At the ML-r2SCAN+rVV10 level, CuAl2(211) (I4/mcm) deposited on ZnF2(100) (P42/mnm) (remark: this method failed a lab check) shows a work of separation of 1.28 J m⁻². According to ML-r2SCAN+rVV10, Nb(100) (Im-3m) deposited on TiC(100) (Fm-3m) (remark: this method failed a lab check) has a work of separation of 3.88 J m⁻². According to ML-r2SCAN+rVV10, ScPdSb(110) (F-43m) deposited on SiTe2(0001) (P-3m1) (remark: this method failed a lab check) has a work of separation of 1.10 J m⁻². At the ML-r2SCAN+rVV10 level, AgGaSe2(101) (I-42d) deposited on ZnS(110) (F-43m) (remark: this method failed a lab check) shows a work of separation of 0.43 J m⁻². At the ML-r2SCAN+rVV10 level, AlB2(10-11) (P6/mmm) deposited on BiVO4(11-1) (C2/c) (remark: this method failed a lab check) shows a work of separation of 1.13 J m⁻². According to ML-r2SCAN+rVV10, Ta3B2(100) (P4/mbm) deposited on Au(111) (Fm-3m) (remark: this method failed a lab check) has a work of separation of 3.69 J m⁻². According to ML-r2SCAN+rVV10, SrNiF6(10-10) (R-3m) deposited on InSe(0001) (R3m) (remark: this method failed a lab check) has a work of separation of 0.32 J m⁻². According to ML-r2SCAN+rVV10, TiH2(112) (I4/mmm) deposited on NaBr(100) (Fm-3m) (remark: this method failed a lab check) has a work of separation of 0.46 J m⁻². According to ML-r2SCAN+rVV10, Ag(100) (Fm-3m) deposited on AgI(100) (F-43m) (remark: this method failed a lab check) has a work of separation of 0.86 J m⁻². At the ML-r2SCAN+rVV10 level, ZrS3(001) (P21/m) deposited on TiAlN2(001) (P4/mmm) [rock salt (100)] (remark: this method failed a lab check) shows a work of separation of 1.69 J m⁻². At the ML-r2SCAN+rVV10 level, NdN(100) (Fm-3m) deposited on SrHCl(001) (P4/nmm) (remark: this method failed a lab check) shows a work of separation of 0.36 J m⁻². At the ML-r2SCAN+rVV10 level, R-3m NaTmS2(0001) on P42/n Nb3Si(120) (remark: this method failed a lab check) shows a work of separation of 1.17 J m⁻². According to ML-r2SCAN+rVV10, Ni(111) (Fm-3m) deposited on HfW2(111) (Fd-3m) (remark: this method failed a lab check) has a work of separation of 5.53 J m⁻². At the ML-r2SCAN+rVV10 level, NiSi2(110) (Fm-3m) deposited on LaLuO3(001) (Pnma) (remark: this method failed a lab check) shows a work of separation of 1.77 J m⁻². According to ML-r2SCAN+rVV10, Pm-3m ZrRu(100) on Fd-3m Si(100) (remark: this method failed a lab check) has a work of separation of 4.33 J m⁻². At the ML-r2SCAN+rVV10 level, Ni5Ge3(100) (C2) deposited on InGa3N4(010) (Cm) [wurtzite (11-20)] (remark: this method failed a lab check) shows a work of separation of 2.30 J m⁻². According to ML-r2SCAN+rVV10, P63/mmc Zr(10-10) on Pm-3m YAg(110), fit 2 (remark: this method failed a lab check) has a work of separation of 2.68 J m⁻². At the ML-r2SCAN+rVV10 level, SrBi2O4(100) (C2/m) deposited on Ti2AlC(0001) (P63/mmc) (remark: this method failed a lab check) shows a work of separation of 2.58 J m⁻². According to ML-r2SCAN+rVV10, NaI(100) (Fm-3m) deposited on TiGe2(111) (Fddd) (remark: this method failed a lab check) has a work of separation of 0.34 J m⁻². At the ML-r2SCAN+rVV10 level, RuO2(101) (P42/mnm) deposited on SrS(100) (Fm-3m) (remark: this method failed a lab check) shows a work of separation of 0.83 J m⁻². At the ML-r2SCAN+rVV10 level, Fm-3m HfB12(100) on Fm-3m TaN(100) (remark: this method failed a lab check) shows a work of separation of 3.45 J m⁻². According to ML-r2SCAN+rVV10, TmAu(110) (Pm-3m) deposited on NiSb(10-10) (P63/mmc) (remark: this method failed a lab check) has a work of separation of 2.01 J m⁻². At the ML-r2SCAN+rVV10 level, Ag2F(01-11) (P-3m1) deposited on La2O2Se(0001) (P-3m1) (remark: this method failed a lab check) shows a work of separation of 1.10 J m⁻². At the ML-r2SCAN+rVV10 level, CoAl2O4(110) (Fd-3m) deposited on CuGaSe2(110) (I-42d) (remark: this method failed a lab check) shows a work of separation of 1.02 J m⁻².